| formula | symmetry | theory | imaginary part of the interband dielectric function at 1.25 eV |
|---|---|---|---|
| RhNi4Mg | F-43m, no. 216 | ML-DFT (r2SCAN) | 38.7 |